Surrogate-model predictions

## 4H-silicon carbide, La–As defect pair (La_C–As_C)
ML-HSE06 results
pairing energy (EF = Ev + Eg/2, positive = bound): 0.27 eV

## monoclinic hafnium oxide (P2₁/c), Mn–Al defect pair (Mn_Hf–Al_Hf)
ML-HSE06 results
pairing energy (Fermi level at the host's own trapped hole's level, positive = bound): 0.22 eV

## wurtzite gallium nitride (P6₃mc), F–S defect pair (Fᵢ–S_N)
ML-predicted HSE06 results
pairing energy (neutral defects, positive = bound): 3.19 eV

## β-gallium oxide, interstitial B diffusion, singly negative
estimated HSE06 results
migration barrier: 1.64 eV